Surrogate-model predictions

Ni (111) in contact with Nb-terminated Nb₂AlC (0001) was studied in ML-predicted r²SCAN+rVV10 (remark: this method has passed no lab check, and failed one on pairs that react), where its work of separation W_sep equals 5.39 J m-2. Within ML-predicted r²SCAN+rVV10, the tetragonal Zr₂Ni (101)/orthorhombic MgTi₂O₅ (110) interface (remark: this method failed a lab check: work of separation) is found to have a work of separation W_sep of 1.93 J m-2.